Task: estimate the ML-r2SCAN+rVV10 result for CrSF (I$\bar{4}$2m).
Answer: hole mass (in the ab plane) 1.45 m_e

Q: What does ML-r2SCAN+rVV10 give for Mn(PF$_{6}$)$_{2}$ (P$\bar{4}$m2)?
A: The hole mass (in the ab plane) is 25.4 m_e.